{"formula": "CdGaAlTe₄", "sg": "I4̄", "xc": "ML-r2SCAN+rVV10", "remark": "without LO-TO splitting", "top optical phonon [cm⁻¹]": 312}
{"formula": "YGe (001) [Cmcm] contact to Si₃Ge (110) [P4̄m2] [diamond structure (100)]", "xc": "ML-r2SCAN+rVV10 with HSE06 band edges", "remark": "this method failed a lab check", "electron barrier [eV]": 0.45}
{"formula": "Cl in Al at 800 K", "xc": "ML-r2SCAN", "free energy of segregation to grain boundaries [eV]": -1.39}
{"formula": "a-MgO-Al₂O₃-SrO (19 mol% Al₂O₃ and 14.3 mol% SrO, balance MgO)", "xc": "ML-r2SCAN+rVV10", "remark": "a learned potential made the glass", "density [g/cm³]": 3.23}
{"formula": "Ta₃Cr₈Si₈", "sg": "Pnma", "xc": "ML-r2SCAN", "mean linear thermal expansion at 300 K [ppm/K]": 8.7}
{"formula": "LaCoIn", "sg": "P4/nmm", "xc": "ML-r2SCAN", "shear modulus [GPa]": 24.7}
{"formula": "LiGeSi₂As₃", "sg": "P6₃/m", "xc": "ML-r2SCAN+rVV10", "hole mass [m_e]": 0.80}
{"formula": "Mg₄Au₂Ge", "sg": "R3̄m", "xc": "ML-r2SCAN", "estimated band gap [eV]": 0.00}